Calculated results with some random noise added

approximate r²SCAN predicts that Ga-vacancy-assisted migration of Ga-site Ge in zinc blende GaAs (charge state -2) has a 3D migration barrier of 2.25 eV.
approximate HSE06 gives Al on Hf's site next to C on O's site in HfZrO4 (space group Pc) (an ordered alloy) (remark: the host may rearrange around Al_Hf–C_O(+5); Al_Hf–C_O(+5) may not be converged; the host may rearrange around C_O(+6); C_O(+6) may not be converged) an E_bind (Al_Hf′ + C_O•••••• ⇌ (Al_Hf–C_O)•••••, isolated defects minus complex) of 3.3 eV.
approximate HSE06 gives a nearest-neighbor Zr_Hf–Si_Hf pair in monoclinic HfO2 an acceptor level (0/-) above Ev of 5.06 eV.
approximate HSE06 predicts that a nearest-neighbor V_Zr–Nb_Zr pair in m-ZrO2 (remark: the host may rearrange around Nb_Zr–v_Zr(0); the host may rearrange around v_Zr(0); v_Zr can rearrange into a lower defect) has an E_bind (neutral pair from neutral constituents, isolated defects minus complex) of 2.52 eV.
approximate HSE06 predicts that a nearest-neighbor O_i–Bi_Si pair in Si-I has an E_bind (neutral pair from neutral constituents, isolated defects minus complex) of -0.22 eV.